Learned estimates of DFT results for real and hypothetical materials (not simulated directly).

Ba8Ta4MoW3N20 (Pba2) by ML-r2SCAN meta-GGA → elastic constant (C33) 129 GPa
Pd₃H (Pmmn, No. 59) by ML-r2SCAN meta-GGA → elastic constant (C33) 238 GPa
Ba₂AuSn₃ (Fmmm, No. 69) by ML-r2SCAN meta-GGA → elastic constant (C33) 97 GPa
ScGa₃S₆ (R3, No. 146) by ML-r2SCAN+rVV10 → elastic constant (C33) 128 GPa
ordered Hf₁.₅Zr₀.₅Pd (C2/m, No. 12) by ML-r2SCAN meta-GGA → elastic constant (C33) 187 GPa
La₂CoRhMg₄ (Amm2, No. 38) by ML-r2SCAN meta-GGA → elastic constant (C33) 86 GPa
Sr2Au6Ge3 (P-62m) by ML-r2SCAN meta-GGA → elastic constant (C33) 109 GPa
Sc₄BaRh₅ (P4/mmm, No. 123) by ML-r2SCAN meta-GGA → elastic constant (C33) 168 GPa
ordered LuHf₀.₅Zr₃Ti₀.₅Mg (Ibam, No. 72) by ML-r2SCAN meta-GGA → elastic constant (C33) 122 GPa
Na₂ZnMn₂O₆ (C2/m, No. 12) by ML-r2SCAN+U and HSE06 → elastic constant (C33) 155 GPa
BiTa₃Te₆ (P6₃/mcm, No. 193) by ML-r2SCAN meta-GGA → elastic constant (C33) 80 GPa
TiIr₂ZnC (P4/mmm, No. 123) by ML-r2SCAN meta-GGA → elastic constant (C33) 462 GPa
HfZn₁₀Cu₃Ni₃Bi (P4̄m2, No. 115) by ML-r2SCAN meta-GGA → elastic constant (C33) 164 GPa
Sr₉In₃C₂ (P3̄m1, No. 164) by ML-r2SCAN meta-GGA → elastic constant (C33) 55 GPa
CaYAsP₂Se (P2₁, No. 4) by ML-r2SCAN+rVV10 → elastic constant (C33) 92 GPa
PdY₃Al₈ (P3m1, No. 156) by ML-r2SCAN meta-GGA → elastic constant (C33) 173 GPa